Machine-learning estimates, not calculations

formula, system, theory, remark, result
monoclinic HfO2, extra H atom between lattice sites immediately neighbouring the Zr_Hf substitutional defect, surrogate HSE06, shallow levels aren't counted, ε(+1/-1) − E_V 4 eV
monoclinic ZrO2, nearest-neighbour configuration of the K interstitial and one La atom in place of a host Zr atom, ML-predicted HSE06, -, energy gain upon La_Zr(+1) + K_i(+1) → La_Zr–K_i(+2) 0.18 eV